However they are worded, all statements below give machine-learned estimates of the named method's results, not calculations or measurements. Some random noise has been added.

In the case of the nearest-neighbour pair of an interstitial H atom and Te substituting for As in BAs (remark: all defects neutral), the binding energy from ML-HSE06 is 0.6 eV.
We report the ML-HSE06 pair binding energy (neutral charge states, negative if unbound) for a complex of one Hf atom in an interstitial position and S on the O sublattice at nearest-neighbour separation in In2O3 (Ia-3) as about -0.79 eV.
In ML-HSE06, the neutral complex binding energy associated with an interstitial Ti atom in the first coordination shell of a single Ta interstitial in hexagonal La2O3 is about 0.2 eV.
For the O vacancy in θ-Al2O3 after capturing Na at an interstitial site, the pairing energy (isolated neutral defects minus neutral pair, positive if bound) expected from ML-HSE06 is 1.92 eV.
The entry for the Na_i defect and interstitial Li on neighbouring sites in monoclinic HfO2 records the ML-HSE06 neutral binding energy (referenced to the two isolated neutral defects, positive if pairing is favoured) as about 1.06 eV.
For a complex of interstitial Na and the Sb-on-Ge substitution at nearest-neighbour separation in GeO2 (P3121), ML-HSE06 gives the pair stabilization energy (energy saved by combining two neutral defects into a neutral complex) as 1.22 eV.
If you need the pair binding energy (neutral charge states, negative if unbound) for the Li_i defect in the first coordination shell of an extra Sc atom between lattice sites in ZrSiO4 (I41/amd), ML-HSE06 gives -0.2 eV.
In the ML-HSE06 description of a defect pair in rutile SnO2 with a single Ni atom replacing Sn next to an empty O lattice site (remark: all defects neutral), the defect-defect binding energy is 2.53 eV.
For the nearest-neighbour configuration of Co substituting for B and Al substituting for B in zinc-blende BAs, the pair binding energy (energy of the isolated neutral defects minus that of the neutral pair) expected from ML-HSE06 is 0.40 eV.
The neutral binding energy (referenced to the two isolated neutral defects, positive if pairing is favoured) obtained with ML-HSE06 for a single Al adatom as a nearest neighbour of an added Pt atom on top of the layer in monolayer MoSe2 is about 2.23 eV.
Method: ML-HSE06; property: pair binding energy; structure: Mn substituting for La and the Bi-on-O substitution side by side in hexagonal La2O3 (remark: all defects neutral); value: 2.4 eV.
For the Sb-on-As substitution in the first coordination shell of the Pt-on-Ga substitution in In0.5Ga0.5As, with In and Ga in alternate (001) planes (the real alloy is mostly random) (remark: all defects neutral), we find the ML-HSE06 defect-pair binding energy to be about 0.2 eV.
Applied to bixbyite Sc2O3 containing substitutional Co on the Sc site and the Mn_i defect as nearest neighbours, ML-HSE06 gives the binding energy (drop in energy from two distant neutral defects to one neutral pair) as 2.09 eV.
